Estimated by a model fitted to DFT

crystal & symmetry & case & method & remark & result \\
\hline
alpha-quartz GeO2 & P3121 & vanadium interstitial neighboring Hf incorporated on the Ge sublattice & ML-HSE06 & shallow levels aren't counted & transition level above valence band (+2/+1) 3.08 eV \\
monoclinic HfO2 & P21/c & one Mn atom in an interstitial position as a nearest neighbour of a single W atom replacing Hf & ML-HSE06 & shallow levels aren't counted & depth of the 0/-1 level below the CBM 1.41 eV \\
4H-SiC & - & 1NN complex of Te substituting for Si with one F atom in an interstitial position & surrogate HSE06 & - & binding energy (Fermi level at the valence band's top) -0.67 eV \\
cuprite Cu2O & - & Ga_O-V_Cu pair & ML-predicted HSE06 & shallow levels aren't counted & transition level above valence band (+2/0) 1.06 eV \\